Estimated by a model fitted to DFT

## θ-Al2O3, Nb atom at an interstitial site in charge state +5
ML-r2SCAN results
hopping barrier for long-range diffusion: 2.23 eV

## monoclinic HfO2, Cd atom occupying a Hf site paired with a Zr_Hf substitution
surrogate HSE06 results
remark: shallow levels aren't counted
ε(-1/-2) − E_V: 1.14 eV